Machine-learning estimates, not calculations

compound  space group  case  method  result
4H-SiC  P63mc  S on C's site next to interstitial K  surrogate HSE06  binding energy (positive if they attract) (Fermi level at mid-gap) -0.93 eV
polar orthorhombic hafnium oxide  Pca2₁, No. 29  substitutional sulfur impurity at the oxygen site complexed with a substitutional carbon impurity at the oxygen site  surrogate HSE06  binding energy (positive if they attract) (C_O(0) + S_O(0) → C_O–S_O(0)) 1.59 eV
cubic diamond (carbon)  -  oxygen interstitial complexed with a copper interstitial  estimated HSE06  binding energy (positive if they attract) (Fermi level at the conduction band's bottom) 1.27 eV
HZO  Pc, No. 7  zirconium antisite on the hafnium site complexed with a substitutional sodium impurity at the zirconium site, ordered alloy  ML-HSE06  binding energy (positive if they attract) (Na_Zr(+1) + Zr_Hf(0) → Na_Zr–Zr_Hf(+1)) 0.16 eV